Surrogate-model predictions

{"formula": "zinc-blende GaAs", "case": "Y on Ga's site next to a vacancy of Ga", "xc": "ML-HSE06", "remark": "shallow levels aren't counted", "-2/-3 level relative to the VBM [eV]": 0.72}
{"formula": "bixbyite In2O3", "sg": "Ia-3", "case": "In-on-O substitution and substitutional Ni on the In site on neighbouring sites", "xc": "ML-HSE06", "energy gain upon In_O(+1) + Ni_In(-1) → In_O–Ni_In(0) [eV]": 2.18}
{"formula": "diamond cubic Si", "case": "As substituting for Si next to a Fe atom at an interstitial site", "xc": "ML-HSE06", "binding energy associated with As_Si(+1) + Fe_i(0) + e⁻ → As_Si–Fe_i(0) [eV]": 0.09}
{"formula": "ZnO", "case": "mobile interstitial Ge with charge 0, wurtzite", "xc": "ML-estimated r2SCAN", "migration barrier [eV]": 0.8}
{"formula": "2H-WSe2", "case": "complex of Ag substituting for W and the O-on-Se substitution at nearest-neighbour separation", "xc": "ML-estimated HSE06", "remark": "shallow levels aren't counted", "transition level above valence band (-2/-3) [eV]": 1.39}
{"formula": "α-Al2O3", "case": "Sn on the Al sublattice and La at a site normally held by Al side by side", "xc": "ML-HSE06", "remark": "shallow levels aren't counted", "thermodynamic -1/-2 level above the valence band [eV]": 8.08}
{"formula": "rutile GeO2", "case": "1NN complex of one N atom in an interstitial position with the Zn-on-Ge substitution", "xc": "ML-HSE06", "binding energy of the pair in charge state +2 [eV]": 1.95}
{"formula": "crystalline InGaZnO4, with Ga and Zn ordered in rows", "case": "Nb on Zn's site next to interstitial Fe", "xc": "surrogate HSE06", "remark": "shallow levels aren't counted", "transition level above valence band (+6/+5) [eV]": 0.1}
{"formula": "monoclinic HfO2", "sg": "P21/c", "case": "substitutional Sn on the Hf site paired with substitutional N on the O site at nearest-neighbour distance", "xc": "estimated HSE06", "pair binding energy for a Fermi level at the host's own trapped hole's level [eV]": 0.23}
{"formula": "tungstenite (WS2)", "sg": "P63/mmc", "case": "nearest-neighbour configuration of substitutional Na on the W site and the Ge_W substitutional defect", "xc": "ML-predicted HSE06", "binding energy for E_F pinned at mid-gap [eV]": 0.25}
{"formula": "HfZrO4", "sg": "Pc", "case": "Cr interstitial in the +3 charge state, ordered ferroelectric", "xc": "ML-estimated r2SCAN", "rate-limiting migration barrier [eV]": 2.39}
{"formula": "SiC", "sg": "F-43m", "case": "Mn migration by the interstitial mechanism, 3C, charge 0", "xc": "ML-predicted r2SCAN", "long-range migration barrier [eV]": 2.44}
{"formula": "bulk 2H-MoS2", "case": "Na occupying one Mo site adjacent to Ti at a site normally held by Mo", "xc": "surrogate HSE06", "complex binding energy for total charge -3 [eV]": 0.01}
{"formula": "bixbyite Sc2O3", "case": "nearest-neighbour pair of the Mo_Sc substitutional defect and an interstitial Be atom", "xc": "ML-HSE06", "association energy for Mo_Sc(+2) + Be_i(+2) → Mo_Sc–Be_i(+4) [eV]": -0.87}
{"formula": "tetragonal SnO", "case": "Ga on Sn's site next to S on O's site", "xc": "ML-HSE06", "association energy for Ga_Sn(0) + S_O(0) → Ga_Sn–S_O(0) [eV]": 0.27}
{"formula": "β-Si3N4", "case": "complex of the Si vacancy and the V_N defect at nearest-neighbour separation", "xc": "estimated HSE06", "binding energy of the -5 complex [eV]": -0.39}
{"formula": "zinc-blende SiGe", "case": "Li_i defect and a single As atom replacing Si on neighbouring sites, an ordered alloy", "xc": "estimated HSE06", "neutral complex dissociation energy [eV]": 0.16}
{"formula": "NiSi", "case": "vacancy-mediated W_Ni (V_Ni partner), orthorhombic", "xc": "ML-predicted r2SCAN", "long-range migration barrier [eV]": 2.51}
{"formula": "hafnon, HfSiO4", "case": "1NN complex of the Zr-on-Si substitution with Y on the Hf sublattice", "xc": "surrogate HSE06", "binding energy (Fermi level at the valence band's top) [eV]": 0.24}
{"formula": "periclase (MgO)", "case": "F substituting for O in the first coordination shell of a single N interstitial", "xc": "surrogate HSE06", "remark": "shallow levels aren't counted", "ε(+3/+2) referenced to the valence band edge [eV]": 0.63}
{"formula": "sphalerite-type CdTe", "case": "Al_Cd-Ti_Cd pair", "xc": "estimated HSE06", "remark": "shallow levels aren't counted", "E_C − ε(+2/+1) [eV]": 0.94}
{"formula": "zinc-blende GaP", "case": "single F atom replacing P in the first coordination shell of the B_Ga substitutional defect", "xc": "ML-HSE06", "remark": "shallow levels aren't counted", "transition level above valence band (+1/0) [eV]": 1.09}
{"formula": "ZrO2", "case": "diffusing C interstitials carrying total charge +4, tetragonal", "xc": "ML-r2SCAN", "migration barrier [eV]": 1.55}
{"formula": "In0.5Ga0.5As, with In and Ga in alternate (001) planes (the real alloy is mostly random)", "case": "complex of a nitrogen interstitial and a Ni_i interstitial", "xc": "estimated HSE06", "remark": "shallow levels aren't counted", "thermodynamic charge transition level (0/-1) from the valence band [eV]": 0.56}